Estimated by a model fitted to DFT

Task: estimate the ML-predicted DFT-HSE06 result for Ba_Ga–In_Ga in wurtzite GaN (P6₃mc).
Answer: binding energy (positive if they attract) (Ba_Ga(0) + In_Ga(0) → Ba_Ga–In_Ga(0)) 0.03 eV